Properties predicted by machine learning for known or invented materials (not simulated directly):

We ran ML-DFT (r2SCAN) on TlCuTiTe3 (Cmcm, #63) and found that its heat of formation is -0.5 eV atom⁻¹.
When SrSi2Se5 (Pbam, #55) is calculated with ML-hybrid DFT (HSE06), the heat of formation is -0.9 eV atom⁻¹.
When In0.4375Ga0.5625Sb/In0.625Al0.375Sb on InSb(001) is calculated with ML-HSE06 with spin–orbit coupling (remark: this method failed a lab check), the valence band step from In0.625Al0.375Sb to In0.4375Ga0.5625Sb is 0.2 eV.
When SrMgSn2O6 (R3, #146) is calculated with ML-DFT (r2SCAN), the effective mass of a hole (m*_h) is 6 mₑ.
We ran ML-DFT (r2SCAN) on the zinc–copper anti-site defect pair in ZnCu2O3 (Pmmn, #59) (charge: 0) and found that its energy required to interchange two atoms on nearby lattice sites is 0.5 eV.
When amorphous Al0.2Te0.67Se0.13 is calculated with ML-DFT (r2SCAN) (remark: a learned potential made the glass), the zero-frequency dielectric constant is 22.
We ran ML-r²SCAN with HSE06 band edges on Al on N's site in Al7BH12Br3N11 (Cmcm) (in the growth that favours it most) (remark: further charges may be stable) and found that its formation energy for E_F in the middle of the band gap is 5.9 eV.
When a Co-for-Zn substitution in MgZnO2 (Pmc21, #26) (at the allowed chemical potentials that minimize its formation energy) is calculated with ML-r²SCAN with HSE06 band edges (remark: further charges may be stable), the formation energy for E_F in the middle of the band gap is 0.1 eV.